Meanwhile, the ML-estimated coefficient of thermal conductivity of SrV₂Ba₃H₂O₁₀ is 1.47 W/(m K).

Using CuGa₂O₄? Its ML-estimated coefficient of thermal conductivity is 9.9 W/(m K).